Surrogate-model predictions

baddeleyite-type HfO2, Re_Hf substitutional defect directly beside Li occupying one Hf site; ML-HSE06 (remark: shallow levels aren't counted); ε(0/-1) referenced to the valence band edge 2.7 eV
monoclinic ZrO2, Y at a Zr site paired with a N_i interstitial; estimated HSE06 (remark: shallow levels aren't counted); transition level above valence band (-2/-3) 3.79 eV